Predictions of a model fitted to DFT:

compound	space group	case	theory	remark	result
rhombohedral BaSrC$_2$O$_6$	No. 148	-	ML-r2SCANh	-	electronic permittivity 2.56
a-Hf$_{0.64}$Al$_{0.29}$Sr$_{0.07}$O$_x$	-	-	ML-r2SCAN+rVV10	a learned potential made the glass	Young's modulus 141 GPa
Be (0001)/TiSi (110) stack	-	-	ML-r2SCAN+rVV10	this method failed a lab check	work of separation 2.56 J/m²
orthorhombic PPtIn$_4$	No. 63	(021)-oriented surface	ML-r2SCAN	-	work function 4.17 eV